# Values estimated by a neural network for real and hypothetical materials (not simulated directly)

| formula | symmetry | case | functional | remark | result |
|---|---|---|---|---|---|
| Bi₆HfO₈(PO₄)₂ | C2 | substitutional Sn impurity at the Bi site (Sn_Bi), at the allowed chemical potentials that minimize its formation energy | ML-r2SCAN with HSE06 band edges | further charges may be stable | defect formation energy with E_F halfway between the VBM and CBM 1.55 eV |
| amorphous Ti₅₁Nb₄₉ | - | - | ML-DFT-r2SCAN | a learned potential made the glass | material density 6.56 g cm⁻³ |
| TaPt in contact with HfO₂ | - | - | ML-DFT-r2SCAN | a learned potential made the glass | unrelaxed W_ad 3.06 J/m² |
| amorphous H₂₇N₄₃Si₃₀ (2.188 g/cm3) | - | - | ML-DFT-r2SCAN | a learned potential made the glass | total dielectric constant (electronic + ionic) 5.71 |
| LaPdGe | Pmmn | - | ML-DFT-r2SCAN | - | plasma frequency 2.56 eV |
| HfN(100)/ML MoSe₂ contact | - | - | ML-r2SCAN+rVV10 | - | work per unit area to rigidly separate the interface 1.35 J/m² |
| CeVO₄I | C2/m | - | ML-DFT-r2SCAN | - | hole effective mass m_p* 1.18 m_0 |
| (100)-oriented ordered CsMg₀.₅Zn₀.₅Cl₃ surface | Fm-3m | - | ML-DFT-r2SCAN | - | surface formation energy 0.21 J/m² |
| PtSb₂S₄ | P-3m1 | - | ML-DFT-HSE06 | - | ΔE_f -0.25 eV atom⁻¹ |
| Sc₃CoC₄ contact on N-terminated diamond(100) | - | - | ML-DFT-r2SCAN | - | interface energy per unit area 1.60 J/m² |
| Mg₃MoN₄ | Pmn2₁ | substitutional Li impurity at the Mg site (Li_Mg) | ML-r2SCAN with HSE06 band edges | further charges may be stable | E(0/1-) - E_VBM 0.70 eV |
| Ga₃AgGe₆Sb₂Se₂S₁₀ | Pmm2 | - | ML-DFT-HSE06 | - | predicted band gap 1.18 eV |
| Al | Fm-3m | dilute Ca solute | ML-DFT-r2SCAN | - | solution energy referenced to the solute's elemental chemical potential 0.26 eV |
| Na₁₄Zn₂O₉ | P-3 | Zn self-interstitial (Znᵢ) | ML-r2SCAN with HSE06 band edges | further charges may be stable | E(1+/0) - E_VBM 3.09 eV |
| interface between Al₃Sc(111) and orthorhombic perovskite-structured LaGaO₃(010) | - | - | ML-r2SCAN+rVV10 with HSE06 band edges | - | Schottky barrier Φ_n 1.99 eV |
| amorphous 26.6Al₂O₃–43HfO₂–30.4ZrO₂ (mol%) | - | - | ML-r2SCAN+rVV10 | a learned potential made the glass | material density 6.24 g cm⁻³ |
| HfN(100)/ML WSe₂ contact | - | - | ML-r2SCAN+rVV10 with HSE06 band edges | this method failed a lab check | Schottky barrier Φ_n 0.42 eV |
| Im-3m Na(110) on Pnna GeAsSe(001) | - | - | ML-r2SCAN+rVV10 with HSE06 band edges | this method failed a lab check | Schottky barrier Φ_n 0.74 eV |
| LaIrAuSn2 | P21/m | - | ML-DFT-r2SCAN | - | ΔE_f -0.71 eV atom⁻¹ |
| MnHf₇O₁₆ | P1 | - | ML-DFT-r2SCAN | - | electronic part of the relative permittivity (ε_el) 5.25 |
| Fm-3m GeTe(100)/Pm-3m SrTiO₃(110) interface | - | - | ML-r2SCAN+rVV10 with HSE06 band edges | - | valence band lineup (GeTe measured from SrTiO₃) 3.25 eV |
| (103)-oriented YRh₂PtB surface | P4/mmm | - | ML-DFT-r2SCAN | - | surface formation energy 2.04 J/m² |
| In0.1875Al0.625Ga0.1875N/In0.3125Al0.1875Ga0.5N on AlN(0001) | - | - | ML-HSE06 + SOC | this method failed a lab check | conduction band lineup (In₀.₃₁₂₅Al₀.₁₈₇₅Ga₀.₅N measured from In₀.₁₈₇₅Al₀.₆₂₅Ga₀.₁₈₇₅N) -0.76 eV |
| ZnFeAl₂Se₆ | R-3m | - | ML-r2SCAN+rVV10 | - | ΔE_f -0.62 eV atom⁻¹ |